{"formula": "Ta₄Nb₆Sn₁₀O₄₅", "sg": "P1̄", "xc": "ML-r2SCAN", "effective mass of electrons [m_e]": 1.16}
{"formula": "tetragonal Zr₉S₂(001) with a rhombohedral KDyS₂(101̄1) overlayer", "xc": "ML-r²SCAN+rVV10", "remark": "this method failed a lab check", "ideal work of separation (W_sep) [J m⁻²]": 1.45}
{"formula": "Mg₄MnTe₄S", "sg": "I4̄", "xc": "ML-r²SCAN+rVV10", "effective mass of holes [m_e]": 2.50}
{"formula": "(100) Ag₂MgGeSe₂S₂ surface", "sg": "C2", "xc": "ML-r2SCAN", "IP [eV]": 5.41}
{"formula": "Nd₂Mn₆NO₃F₆", "sg": "Pc", "xc": "ML-r²SCAN+U", "effective mass of holes [m_e]": 5.0}
{"formula": "MgV₂O₆ (magnesium metavanadate)", "sg": "P1̄", "case": "(110) slab", "xc": "ML-r2SCAN", "energy of adsorption of H₂O (r²SCAN meta-GGA) [eV]": -0.86}
{"formula": "C₁₁H₈Cl₂N₂OS", "sg": "P1̄", "xc": "ML-r²SCAN+rVV10", "modulus of rigidity [GPa]": 5.7}
{"formula": "MoCo₅In₂", "sg": "P4/mmm", "xc": "ML-r2SCAN", "intraband plasma frequency [eV]": 2.82}
{"formula": "hexagonal AlN(112̄0) with a cubic Ir(100) overlayer", "xc": "ML-r²SCAN+rVV10", "remark": "this method failed a lab check", "ideal work of separation (W_sep) [J m⁻²]": 3.17}
{"formula": "RbSbO₃", "sg": "Pbca", "xc": "ML-HSE06+D3", "estimated band-gap energy [eV]": 4.02}
{"formula": "(111) Sc₃InO₆ surface", "sg": "Ia3̄", "xc": "ML-r2SCAN", "IP [eV]": 6.36}
{"formula": "Y₉InSi₃S₂₁", "sg": "R3", "xc": "ML-HSE06", "estimated band-gap energy [eV]": 2.97}